Learned estimates of DFT results for known or invented materials.

According to ML-RPBE, the (110) surface of Ti2HfAl in Fm-3m has a DFT (RPBE) adsorption energy for N* of -2.9 eV.
According to an ML model of the study of adsorption in HSE06 (starting from r2SCAN's structures), an Ag2MgSiSe4(110) slab in F-43m, no. 216 has an adsorption energy E_ads of H at the HSE06 level of 0.7 eV.